Surrogate-model predictions

{"compound": "wurtzite BeO", "system": "Y at a Be site paired with a K interstitial", "method": "surrogate HSE06", "binding energy (positive if they attract) (Y_Be(-1) + K_i(-1) → Y_Be–K_i(-2)) [eV]": 1.21}
{"compound": "monoclinic HfO2", "system": "Br_O-Zr_Hf pair", "method": "ML-estimated HSE06", "charge-conserving binding energy for Br_O(-1) + Zr_Hf(0) → Br_O–Zr_Hf(-1) [eV]": 0.35}
{"compound": "zinc-blende ZnSe", "space_group": "F-43m", "system": "complex of an Al_Zn substitution and zirconium substituting for zinc", "method": "ML-estimated HSE06", "energy released by the reaction Al_Zn(+1) + Zr_Zn(+1) → Al_Zn–Zr_Zn(+2) [eV]": -0.26}
{"compound": "β-Ga2O3", "system": "nearest-neighbor pair of interstitial nickel and a sodium atom at an interstitial site", "method": "surrogate HSE06", "binding energy of the +2 complex [eV]": -0.32}
{"compound": "rock-salt MgO", "system": "complex of a Fe_Mg substitution and an extra, interstitial F atom", "method": "ML-estimated HSE06", "fixed-charge binding energy (q = -2) [eV]": -0.18}
{"compound": "zinc-blende GaAs", "space_group": "F-43m", "system": "Cu substituting for Ga next to a Ti_Ga substitution", "method": "estimated HSE06", "defect-pair binding energy for Cu_Ga(-2) + Ti_Ga(0) → Cu_Ga–Ti_Ga(-2) [eV]": 0.1}
{"compound": "corundum (Al2O3)", "system": "pair made of interstitial vanadium and a Cl-on-O substitution", "method": "estimated hybrid DFT (HSE06)", "Eb ((Cl_O–vanadium_i) (q = +3) formed from Cl_O (q = +1) + vanadium_i (q = +2), positive if bound) [eV]": -0.7}
{"compound": "diamond cubic Si", "system": "Al on the Si sublattice and interstitial Mn side by side", "method": "ML-predicted HSE06", "defect-pair binding energy for Al_Si(-1) + Mn_i(+2) → Al_Si–Mn_i(+1) [eV]": 1.2}
{"compound": "Hf0.5Zr0.5O2 in hafnia's polar orthorhombic form, with Hf and Zr in alternate (001) planes", "system": "1NN complex of Be at a site normally held by Zr with an empty O lattice site", "method": "ML-estimated HSE06", "reaction energy gain for Be_Zr(-2) + v_O(+2) → Be_Zr–v_O(0) [eV]": 2}
{"compound": "4H-CSi", "space_group": "P6₃mc, no. 186", "system": "substitutional vanadium impurity at the Si site complexed with a substitutional Bi impurity at the C site", "method": "ML-predicted DFT-HSE06", "E_bind (Bi_C¹⁺ + vanadium_Si⁰ -> (Bi_C–vanadium_Si)¹⁺, isolated defects minus complex) [eV]": 1.05}
{"compound": "anatase TiO2", "space_group": "I41/amd", "system": "Al on Ti's site next to interstitial Mn", "method": "surrogate HSE06", "pair binding energy (Al_Ti(-1) + Mn_i(+7) → Al_Ti–Mn_i(+6)) [eV]": 1.3}
{"compound": "zinc-blende GaSb", "system": "Al on Ga's site next to I on Sb's site", "method": "ML-estimated HSE06", "binding energy at E_F = mid-gap [eV]": 0.11}
{"compound": "bixbyite Y2O3", "system": "As on Y's site next to F on O's site", "method": "ML-estimated HSE06", "binding energy for As_Y(+2) + F_O(+1) → As_Y–F_O(+3) [eV]": 0.12}
{"compound": "hexagonal BN", "system": "first-neighbour pair formed by Be on the B sublattice and substitutional Ta on the B site", "method": "ML-estimated HSE06", "binding energy (positive if they attract) (between neutral defects) [eV]": 3.85}
{"compound": "cubic BAs", "space_group": "F-43m", "system": "As at an interstitial site directly beside Na substituting for B", "method": "ML-predicted HSE06", "energy gain upon Na_B(-2) + As_i(0) → Na_B–As_i(-2) [eV]": 0.65}
{"compound": "InGaZnO4", "space_group": "P2/m", "system": "complex of iron at a gallium site and a manganese atom occupying a zinc site, an ordered alloy", "method": "ML-estimated HSE06", "binding energy with pair and constituents neutral [eV]": 0.11}
{"compound": "monoclinic ZrO2", "space_group": "P21/c", "system": "nearest-neighbor pair of substitutional Lu on the Zr sublattice and a Li_Zr substitution", "method": "surrogate HSE06", "Fermi-level-dependent binding energy at the host's own trapped hole's level [eV]": 0.43}
{"compound": "quartz-type GeO2", "system": "Mg in place of one Ge atom next to a Ni atom occupying a Ge site", "method": "surrogate HSE06", "energy released by the reaction Mg_Ge(+1) + Ni_Ge(0) → Mg_Ge–Ni_Ge(+1) [eV]": 1.54}
{"compound": "wurtzite AlN", "system": "vacancy left by a missing Al atom in the first coordination shell of the N_i defect", "method": "ML-predicted HSE06", "stabilization energy of the pair in v_Al(-3) + N_i(-1) → v_Al–N_i(-4) [eV]": -0.68}
{"compound": "zinc-blende InP", "space_group": "F-43m", "system": "nearest-neighbour configuration of Ga substituting for In and one Ca atom in place of a host In atom", "method": "estimated HSE06", "fixed-charge binding energy (q = -1) [eV]": 0.03}
{"compound": "Cu2O", "space_group": "Pn-3m", "system": "complex of silver in place of one copper atom and a Be_Cu substitution", "method": "ML-HSE06", "binding energy (positive if they attract) (Fermi level at the valence band's top) [eV]": 0.12}
{"compound": "wurtzite GaN", "system": "1NN complex of the F-on-N substitution with one Ga atom in an interstitial position", "method": "estimated HSE06", "neutral binding energy [eV]": 1.93}
{"compound": "Si2N2O", "space_group": "Cmc21", "system": "P on Si's site next to interstitial Cl", "method": "ML-HSE06", "pair binding energy at total charge +2 [eV]": -0.7}
{"compound": "hexagonal La2O3", "system": "nearest-neighbor pair of substitutional Sn on the La sublattice and a Nb_La substitution", "method": "estimated HSE06", "neutral binding energy [eV]": 1.38}
{"compound": "β-Si3N4", "system": "Si_N-Li_i complex", "method": "ML-estimated HSE06", "energy gain upon Si_N(+1) + Li_i(+1) → Si_N–Li_i(+2) [eV]": -0.54}
{"compound": "zinc-blende ZnS", "system": "F on S's site next to interstitial Zn", "method": "ML-estimated HSE06", "binding energy associated with F_S(+1) + Zn_i(0) → F_S–Zn_i(+1) [eV]": 1.73}
{"compound": "zinc-blende AlAs", "space_group": "F-43m", "system": "C_i-K_i pair", "method": "estimated HSE06", "binding energy (positive if they attract) (between neutral defects) [eV]": 1.52}
{"compound": "2H-WSe2", "space_group": "P63/mmc", "system": "Mn_i interstitial beside a K_W substitution", "method": "ML-estimated HSE06", "binding energy (positive if they attract) (K_W(-2) + Mn_i(+2) → K_W–Mn_i(0)) [eV]": 2.82}
{"compound": "cubic In2O3", "system": "nearest-neighbour configuration of substitutional B on the In site and Be on the In sublattice", "method": "ML-predicted HSE06", "binding energy (positive if they attract) (B_In(+1) + Be_In(+1) → B_In–Be_In(+2)) [eV]": 0.61}
{"compound": "bulk 2H-MoS2", "system": "Sr_Mo-H_i complex", "method": "estimated HSE06", "binding energy with pair and constituents neutral [eV]": 1.74}
{"compound": "diamond-cubic Ge", "space_group": "Fd-3m", "system": "Al_Ge-Ni_i pair", "method": "surrogate HSE06", "binding energy of the complex formed via Al_Ge(-1) + Ni_i(0) + h⁺ → Al_Ge–Ni_i(0) [eV]": 0.46}